Predictions of a model fitted to DFT for real and hypothetical materials

- TcCd on amorphous HfO2: ML-r2SCAN (remark: a learned potential made the glass) ideal work of separation with unrelaxed surfaces 0.72 J/m²
- ZrRu on InGaP2(001): ML-r2SCAN with HSE06 band edges (remark: this method failed a lab check) n-type Schottky barrier 0.67 eV
- In7GeIrO8 in F-43m, F on O's site, in the growth that favours it most: ML-r2SCAN with HSE06 band edges (remark: further charges may be stable) formation energy for E_F in the middle of the band gap -0.55 eV
- stack with a mixed oxide of uranium (75%) and vanadium (25%) between amorphous SiO2 and amorphous HfO2: ML-r2SCAN (remark: a learned potential made the glass; this method failed a lab check; the HfO2 is largely crystalline) gate threshold voltage shift -0.254 V
- HfLi2O3 in C2/m, (11-1) slab: ML-r2SCAN surface energy γ 1.00 J/m²
- GaTi4N3 in P63/mmc: ML-r2SCAN bulk resistivity at room temperature 49 uOhm cm
- stack with a mixed oxide of polonium (75%) and gallium (25%) between amorphous SiO2 and amorphous HfO2: ML-r2SCAN (remark: a learned potential made the glass; this method failed a lab check; the HfO2 is largely crystalline) gate threshold voltage shift -0.720 V
- RuAl(110) in contact with W5Si3-type W5Si3(101): ML-r2SCAN+rVV10 (remark: this method failed a lab check) work of separation 4.35 J/m²
- As4Ca3Na2S12 in C2, (001) slab: ML-r2SCAN+rVV10 ionization potential (IP) 5.98 eV
- Ti2CuZn3 in Fmmm: ML-r2SCAN predicted band gap 0.00 eV
- cubic YPt3(110) on a monoclinic La2Si2O7(011) substrate: ML-r2SCAN+rVV10 (remark: this method failed a lab check) work of separation 1.55 J/m²
- GdSi2 on AlP(110): ML-r2SCAN with HSE06 band edges (remark: this method failed a lab check; 4f levels left out) n-type Schottky barrier 0.87 eV